Surrogate-model predictions

anti-ThCr2Si2-type Gd₂BiO₂(001) on C15 NdPt₂(111) | ML-r2SCAN+rVV10 | interface separation energy: 2.95 J/m²
TiN(001)–InTaO₄(010) interface | ML-r2SCAN+rVV10 (remark: this method failed a lab check: a work of adhesion's change between two substrates) | work of interfacial separation per unit area: 1.39 J/m²
CsCl-type PrHg(110) on monoclinic Sr₂Ru₃O₁₀(10-1) | ML-r2SCAN+rVV10 | interface separation energy: 4.55 J/m²
hexagonal Pt₂B(0001) on orthorhombic Ca₂SnO₄(010) | ML-r2SCAN+rVV10 (remark: this method failed a lab check: work of separation) | interface separation energy: 1.47 J/m²